Neural-network predictions for possibly hypothetical materials

formula & symmetry & method & reflectance at 550 nm [%] \\
\hline
Co2AlP & P4/mmm & ML-DFT (r2SCAN) & 46 \\
Y2NiPdZn & Imm2 & ML-DFT (r2SCAN) & 52 \\